Within ML-r2SCAN meta-GGA, MgBe3Ti4N8 (Pm) is found to have a predicted electronic band gap of 1.2 eV.
SrAs2O6 (P63/mcm) was studied in ML-r2SCAN meta-GGA, where its predicted electronic band gap equals 4.4 eV.
Hf2MnZn2In3Cu (P63/mmc) was studied in ML-r2SCAN meta-GGA, where its predicted electronic band gap equals 0.0 eV.
Within ML-r2SCAN meta-GGA, Hf2Ta9Ni2Rh2 (R3m) is found to have a predicted electronic band gap of 0.0 eV.